Estimates from a network trained on simulations.

According to ML-HSE06, Mg2NiGa2Ge in C2/m has a predicted band gap of 0.00 eV.

According to ML-HSE06, Cs2WCl2F4 in I4/mmm has a predicted band gap of 2.40 eV.

According to ML-HSE06, Na2ThF6 in P21 has a predicted band gap of 9.25 eV.

At the ML-HSE06 level, KNb6Se8 in P-3 shows a predicted band gap of 0.00 eV.

According to ML-GW (G0W0@HSE06), FrMg2Ga2F11 in R3 has a predicted band gap of 11.10 eV.

According to ML-HSE06, Sr4Au3Zn in Pmm2 has a predicted band gap of 0.00 eV.

According to ML-HSE06, NaSn6Ge24WTe32 in R3m has a predicted band gap of 0.32 eV.

According to ML-HSE06, Zn6SnO8 in P4332 has a predicted band gap of 2.82 eV.

According to ML-DD-r²SCANH with spin-orbit coupling, BaLu2O4 in Pnma has a predicted band gap of 5.75 eV.

According to ML-HSE06, MnPH4Cl3 in R3m has a predicted band gap of 5.02 eV.

At the ML-PBE0 level, Zn8Sc15VO32 in R-3m shows a predicted band gap of 3.93 eV.

According to an ML model of an optimally tuned hybrid with spin-orbit coupling, ZrNbN3 in P21/c has a predicted band gap of 1.58 eV.

At the ML model of an optimally tuned hybrid with spin-orbit coupling level, LuCoTe in P63 shows a predicted band gap of 0.85 eV.

According to ML-HSE06+D3, Zn2SnO4 in Cmmm has a predicted band gap of 2.43 eV.

At the ML-HSE06 level, Sr6ZnRu2O12 in P2/m shows a predicted band gap of 2.50 eV.

According to ML-HSE06, C4K9NSe3 in P212121 has a predicted band gap of 2.87 eV.